Surrogate-model predictions

compound & theory & remark & interfacial work of separation [J/m^2] \\
\hline
Pm-3m YZn(111) on P4/mbm Hf3Si2(100) & ML-predicted r2SCAN+rVV10 & - & 3.03 \\
film of diiron boride (101) [I4/mcm] on Ti$_{5}$Al$_{2}$C$_{3}$ (0001) [R-3m] & ML-predicted r2SCAN+rVV10 & - & 4.76 \\
film of LuIr$_{2}$ (110) [Fd-3m] on palladium diantimonide (110) [Pa-3] & ML-predicted r2SCAN+rVV10 & - & 3.44 \\
Hf(0001) on SiO2(110) (rutile structure) & ML-predicted r2SCAN+rVV10 & this method failed a lab check: a work of adhesion's change between two substrates & 2.15 \\
film of ZrRh$_{3}$ (100) [Pm-3m] on indium nitride (10-10) [P6$_{3}$mc] & ML-predicted r2SCAN+rVV10 & this method failed a lab check: work of separation & 2.96 \\
film of Sr$_{3}$SiO (010) [Pnma] on beryllium sulfide (110) [F-43m] & ML-predicted r2SCAN+rVV10 & - & 0.97 \\
zirconia (100) (polar orthorhombic hafnia type) with a gallium (010) overlayer & ML-predicted r2SCAN+rVV10 & this method failed a lab check: a work of adhesion's change between two substrates & 0.9 \\
CuAl2-structured ditantalum silicide (101) with a platinum (001) overlayer & ML-predicted r2SCAN+rVV10 & this method has passed no lab check, and failed one on pairs that react & 5.34 \\